Machine-learned estimates follow: all values approximate what the named method would give, and none is a calculation or measurement. Some random noise has been added.

In the case of Te on the Si sublattice sitting between the Ta0.7La0.3O2.2 film and the Si(001) surface (remark: an idealized interface; a learned potential made the glass), the segregation energy per atom (most stable interface position minus a position inside the semiconductor) from estimated r²SCAN is -2.1 eV.
Estimated HSE06 | Sn substituting for Si next to C substituting for Si in β-silicon nitride | binding energy for neutral pair from neutral constituents (energy cost of separating the pair) | 1.39 eV
For a system consisting of substitutional C on the Si site sitting between the HfGe film and the Si(111) surface (remark: an idealized interface), the estimated r²SCAN solute segregation energy (energy with the dopant at its preferred interface site less that with it in the semiconductor) is -1.8 eV.
With exchange and correlation described by estimated r²SCAN, the segregation energy per atom (most stable interface position minus a position inside the semiconductor) for N on the Si sublattice at an interface site in the LaH2/Si(111) stack (remark: an idealized interface) is -1.2 eV.
Using estimated r²SCAN, we find that the relaxed film-substrate work of separation for Rh(111) on PdCoO2(01-12) with H impurities at 8.7e14 cm⁻² trapped beneath the film (remark: not checked against measurements) is 1.42 J m-2.
Question: For a film of Au(001) on IrSi(011) with 4.3 atoms of C per square nanometre at the interface (remark: not checked against measurements), what is the work of separation after relaxation in estimated r²SCAN? Answer: about 1.5 J m-2.
Estimated HSE06 puts the sequential binding energy (energy with which the preformed neutral cluster holds one further neutral interstitial) for an interstitial Mo atom added to a dopant-vacancy complex of composition BeV in Si at 2.84 eV.
The pairing energy (neutral pair from neutral constituents, isolated defects minus complex) that estimated HSE06 assigns to the hafnium-fluorine pair (Hf_{i}–F_{i}) in cubic diamond (C) is about 4.9 eV.
Next is a pair made of a Mg-for-Ga substitution and a Pt-for-Ga substitution in monoclinic Ga2O3, where estimated HSE06 puts the binding energy (positive if bound) for neutral defects at 0.88 eV.
